Estimates, from a fitted model

# ML-estimated modulus of rigidity [GPa]; ML-estimated tensile modulus [GPa]; ML-estimated heat of formation [eV/atom]
C2O7Pr4S3: 39 98 -2.71
Ce2Li2Si3: 44 107 -0.65
Al3C3Eu: 100 241 -0.43
Zn0.68Mn2.32O4: 60 159 -2.00
Cr2NO8Ta: 71 179 -2.06
HPTi2: 90 231 -0.95
TbTl2: 24 63 -0.43
K9Ga10As13: 20 49.5 -0.55
CaF3Li: 44 106 -3.82
As4MgSi2Zn: 36 93 -0.31
Pm-3m KBaCl3: 10 26.1 -2.66
Cr11Ge19: 63 158 -0.07
Se0.8Ga0.2: 12 29.4 -0.37
In0.8Au0.2F3: 21 53 -2.33
Ti3Si0.11Ge0.89C2: 130 320 -0.91
Al2Ge3Ni3O12 (#230): 100 242 -2.17